Output of a DFT surrogate for possibly hypothetical materials.

Calculations on the eulytite-type Bi4Ge3O12(110)/MoSi2-type OsAl2(101) heterojunction with ML-r2SCAN+rVV10 with HSE06 band edges yield a valence band lineup (film measured from the substrate) of -2.91 eV.
With ML-r2SCAN+rVV10, we obtain for K9ScTa3Zn2SbO18 (P21/c) an isotope-pure κph at T = 300 K, averaged over directions (BTE, r2SCAN) of 1.61 W m-1 K-1.